At the ML-r2SCAN level, the AlGaAs2(001)–Ta2Si interface shows an interfacial energy σ of 1.35 J/m2.
According to ML-r2SCAN, the GaN(000-1)–HfAl3 interface has an interfacial energy σ of -0.44 J/m2.
At the ML-r2SCAN level, the BeTe(001)–Cr3Ga interface shows an interfacial energy σ of 1.81 J/m2.
At the ML-r2SCAN level, NbSn2 on Si(001), with segregated C shows an interfacial energy σ of 1.13 J/m2.